Surrogate-model predictions for real and hypothetical materials

| compound | functional | remark | E_form [eV/atom] |
|---|---|---|---|
| a-Si-B-O-N (cation ratio Si:B = 73:27, N/(N+O) = 0.19) | ML-r2SCAN+rVV10 | a learned potential made the glass | -2.4 |
| amorphous Si20As6Se46Te28 | ML-r2SCAN+rVV10 | a learned potential made the glass | -0.2 |
| a-Zr-Al-Sc-O-N (cation ratio Zr:Al:Sc = 78:15:7, N/(N+O) = 0.56) | ML-r2SCAN+rVV10 | a learned potential made the glass | -2.5 |
| amorphous Hf66Ti22Y12 oxide | ML-r2SCAN+rVV10 | a learned potential made the glass | -3.7 |